Estimated by a model fitted to DFT

C2/m In2Ge2O7(111)/I4/mcm BaTe2(100) stack; ML-r2SCAN+rVV10; work of separation 0.8 J/m²
I4/mmm La2O2Te(103)/Pm-3m CsBr(110) stack; ML-r2SCAN+rVV10; work of separation 0.4 J/m²
I4/mcm AgAuF4(112) on R-3m Sr2NI(0001); ML-r2SCAN+rVV10; work of separation 1 J/m²
C2/m NbSb2(10-1) on Pm-3n W(110); ML-r2SCAN+rVV10; work of separation 2.7 J/m²